Estimates for ideal, clean interfaces

Task: estimate the estimated r²SCAN+rVV10 result for the cubic LuPd(100)/hexagonal MnBi(10-10) interface.
Answer: work of separation 1.94 J m-2

Q: What does estimated r²SCAN+rVV10 give for I4/mmm Sr4P2O(001) on P3221 SiO2(10-11)?
A: The work of separation is 2.24 J m-2.

Task: estimate the estimated r²SCAN+rVV10 result for the pyrochlore Bi2Ir2O7(100)/cubic Rb2PtCl6(100) interface (remark: this method failed a lab check: work of separation).
Answer: work of separation 0.71 J m-2

Q: What does estimated r²SCAN+rVV10 give for the bcc Ta(100)/orthorhombic V2B3(010) interface?
A: The work of separation is 4.91 J m-2.

Q: What does estimated r²SCAN+rVV10 give for P63/mmc Ti2InN(10-10) on P63/mmc Os(0001)?
A: The work of separation is 2.71 J m-2.

Task: estimate the estimated r²SCAN+rVV10 result for Pnnm FeAs2(010) on F-43m SiGe(110).
Answer: work of separation 1.45 J m-2

Q: What does estimated r²SCAN+rVV10 give for the orthorhombic InVO4(010)/orthorhombic SrGa2Te4(010) interface?
A: The work of separation is 0.89 J m-2.

Q: What does estimated r²SCAN+rVV10 give for Tl(0001) deposited on PtCoO2(01−12) (remark: this method has passed no lab check, and failed one on pairs that react)?
A: The work of separation is 1.31 J m-2.

Task: estimate the estimated r²SCAN+rVV10 result for the fcc Au(110)/monoclinic TaSb2(10-1) interface.
Answer: work of separation 1.55 J m-2

Q: What does estimated r²SCAN+rVV10 give for the cubic PtSn2(111)/C15 HfMo2(111) interface?
A: The work of separation is 3.3 J m-2.

Task: estimate the estimated r²SCAN+rVV10 result for the rhombohedral BaSnF6(01-12)/cubic BaTe(100) interface.
Answer: work of separation 0.42 J m-2

Task: estimate the estimated r²SCAN+rVV10 result for the tetragonal Ni3P(110)/rock-salt InTe(110) interface.
Answer: work of separation 1.46 J m-2

Task: estimate the estimated r²SCAN+rVV10 result for F-43m InP(100) on Fm-3m RbI(100).
Answer: work of separation 0.3 J m-2

Q: What does estimated r²SCAN+rVV10 give for the body-centered tetragonal In(110)/tetragonal Mo2B(211) interface?
A: The work of separation is 2.6 J m-2.

Task: estimate the estimated r²SCAN+rVV10 result for the fcc Ni(110)/CsCl-type SmRh(110) interface.
Answer: work of separation 3.59 J m-2

Q: What does estimated r²SCAN+rVV10 give for the cubic ScNiBi(100)/cubic SrTiO3(100) interface?
A: The work of separation is 1.63 J m-2.

Q: What does estimated r²SCAN+rVV10 give for the WC-type MoP(10-11)/tetragonal Ta2Si(112) interface?
A: The work of separation is 4.41 J m-2.

Task: estimate the estimated r²SCAN+rVV10 result for Bi(0001) deposited on MoSi-terminated Mo3Si(001) (remark: this method has passed no lab check, and failed one on pairs that react).
Answer: work of separation 1.5 J m-2

Task: estimate the estimated r²SCAN+rVV10 result for the bcc K(100)/η′-Cu6Sn5(001) interface.
Answer: work of separation 1.18 J m-2

Task: estimate the estimated r²SCAN+rVV10 result for I4/mcm Zr2Si(001) on Pm-3m TiRu(100).
Answer: work of separation 5.72 J m-2

Task: estimate the estimated r²SCAN+rVV10 result for the rock-salt InTe(100)/hexagonal Ru(0001) interface.
Answer: work of separation 2.1 J m-2

Task: estimate the estimated r²SCAN+rVV10 result for Pnma PdSi(011) on Pnma IrSi(011).
Answer: work of separation 3.64 J m-2

Task: estimate the estimated r²SCAN+rVV10 result for Fe(110) on LiNbO3(11−20) (lithium niobate structure) (remark: this method failed a lab check: a work of adhesion's change between two substrates).
Answer: work of separation 1.5 J m-2

Task: estimate the estimated r²SCAN+rVV10 result for the rhombohedral KErS2(10-14)/cubic BeS(110) interface.
Answer: work of separation 0.38 J m-2

Q: What does estimated r²SCAN+rVV10 give for the CsCl-type YbIn(110)/cubic antiperovskite Ca3PN(110) interface (remark: this method failed a lab check: work of separation)?
A: The work of separation is 1.11 J m-2.

Q: What does estimated r²SCAN+rVV10 give for the hexagonal Ti2GaC(10-10)/orthorhombic YSi(111) interface?
A: The work of separation is 1.58 J m-2.

Q: What does estimated r²SCAN+rVV10 give for the CsCl-type NdCd(111)/hexagonal Be(10-10) interface?
A: The work of separation is 2.31 J m-2.

Task: estimate the estimated r²SCAN+rVV10 result for V(110) deposited on C54-structured TiSi2(111) (remark: this method has passed no lab check, and failed one on pairs that react).
Answer: work of separation 4.2 J m-2

Q: What does estimated r²SCAN+rVV10 give for the tetragonal Mn2Au(103)/orthorhombic Na3AgO2(011) interface (remark: this method failed a lab check: work of separation)?
A: The work of separation is 1.62 J m-2.

Q: What does estimated r²SCAN+rVV10 give for Fm-3m Ag(110) on Ibam Ti6Ge5(011)?
A: The work of separation is 2.4 J m-2.

Q: What does estimated r²SCAN+rVV10 give for the cubic YP(100)/loellingite FeAs2(101) interface (remark: this method failed a lab check: work of separation)?
A: The work of separation is 1.24 J m-2.

Q: What does estimated r²SCAN+rVV10 give for the tetragonal Ta4N5(001)/bcc Mo(100) interface?
A: The work of separation is 4.33 J m-2.